Estimates, from a fitted model

For each compound: ML-estimated formation enthalpy per atom [eV per atom]; ML-estimated Young's modulus [GPa]; ML-estimated volume per atom [Å³/atom]; ML-estimated bulk modulus [GPa]
Li2MnF4 = -3.11 73 11.1 67
RhO4 = -0.40 58 13.5 30.6
ErBiO3 = -2.56 120 15.0 89
Mn3Ag4 = 0.03 90 16.9 84
YTmS3 = -2.35 90 23 77
Sb2Se1.42Te1.58 = -0.19 46 30 41.3
SbFe = -0.08 140 17.7 84
Ca4SbPO (I4mm, No. 107) = -1.82 90 24 58